Machine-learning estimates (not first-principles results):

ML-r2SCAN+rVV10 run on KPrCdTe₃ (potassium praseodymium cadmium telluride) (Cmcm) (remark: without LO-TO splitting) finished: highest Γ-point phonon frequency = 164 cm⁻¹